Estimated by a model fitted to DFT

We ran estimated r2SCAN+rVV10 on Pm-3m YAg(100) on C2/c NdB3O6(10-1) (remark: this method failed a lab check: work of separation) and found that its separation work is 1.75 J m⁻².

We ran estimated r2SCAN+rVV10 on V₂AlC (0001) on V₆Si₅ (110) and found that its separation work is 5.17 J m⁻².

When Pm-3m Ti3InN(111) on P63/mmc YCuO2(10-10) is calculated with estimated r2SCAN+rVV10 (remark: this method failed a lab check: work of separation), the separation work is 2.24 J m⁻².

We ran estimated r2SCAN+rVV10 on ScAlN₂ (010) [wurtzite (10-10)] on KBr (100) and found that its separation work is 0.58 J m⁻².

When CoSi (100) on Cu₂CdSiTe₄ (001) is calculated with estimated r2SCAN+rVV10 (remark: this method failed a lab check: work of separation), the separation work is 1.45 J m⁻².

We ran estimated r2SCAN+rVV10 on P6/mmm TaB2(10-12) on P42/mnm FeGa3(101) (remark: this method failed a lab check: work of separation) and found that its separation work is 4.02 J m⁻².

When MoB₂ (10-11) on cubic CdS (110) is calculated with estimated r2SCAN+rVV10 (remark: this method failed a lab check: work of separation), the separation work is 2 J m⁻².

We ran estimated r2SCAN+rVV10 on I4/mmm TaNi2(001) on Fm-3m Co2MnSi(110) and found that its separation work is 4.26 J m⁻².

When Ta₂C (01-11) on MnO₂ (110) is calculated with estimated r2SCAN+rVV10 (remark: this method failed a lab check: work of separation), the separation work is 3.09 J m⁻².

When Nb (110) in contact with B-terminated ScB₂ (11−21) (aluminium diboride type) is calculated with estimated r2SCAN+rVV10 (remark: this method has passed no lab check, and failed one on pairs that react), the ideal work of separation (W_sep) is 4.94 J m⁻².

We ran estimated r2SCAN+rVV10 on P63/mmc Mg(0001) on Im-3m Nb(100) and found that its separation work is 2.26 J m⁻².

When Ti₂InN (0001) on Co₂Al₉ (101) is calculated with estimated r2SCAN+rVV10, the separation work is 4.13 J m⁻².

When CrO₂ (100) on HfS₂ (0001) is calculated with estimated r2SCAN+rVV10 (remark: this method failed a lab check: work of separation), the separation work is 0.4 J m⁻².

When Nb (110) on V₂O₅ (001) is calculated with estimated r2SCAN+rVV10 (remark: this method failed a lab check: work of separation), the separation work is 4.01 J m⁻².

We ran estimated r2SCAN+rVV10 on Ag (001) in contact with Si₃N₄ (0001) (α-silicon nitride structure) (remark: this method failed its lab check) and found that its ideal work of separation (W_sep) is 0.96 J m⁻².

When B₆As (10-11) on HgCdO₂ (11-1) is calculated with estimated r2SCAN+rVV10, the separation work is 2.33 J m⁻².

When Cu₃Al (021) on RbLaO₂ (10-14) is calculated with estimated r2SCAN+rVV10 (remark: this method failed a lab check: work of separation), the separation work is 0.95 J m⁻².

When P63/mmc MoSe2(0001) on Fd-3m ZnAl2O4(100) is calculated with estimated r2SCAN+rVV10, the separation work is 0.4 J m⁻².

We ran estimated r2SCAN+rVV10 on NbP (103) on MoP₂ (111) and found that its separation work is 1.97 J m⁻².

We ran estimated r2SCAN+rVV10 on Nb₃Sn (111) on YH₂ (111) and found that its separation work is 2.13 J m⁻².

When I41md NbP(001) on Fm-3m RbCl(100) is calculated with estimated r2SCAN+rVV10 (remark: this method failed a lab check: work of separation), the separation work is 0.53 J m⁻².

We ran estimated r2SCAN+rVV10 on P6/mmm NbB2(10-11) on P-3m1 Ti2O(0001) and found that its separation work is 4.66 J m⁻².

We ran estimated r2SCAN+rVV10 on Hf₅Te₄ (100) on NiSb (10-10) and found that its separation work is 1.26 J m⁻².

We ran estimated r2SCAN+rVV10 on I4/mmm BaO2(110) on F-43m InP(110) and found that its separation work is 0.54 J m⁻².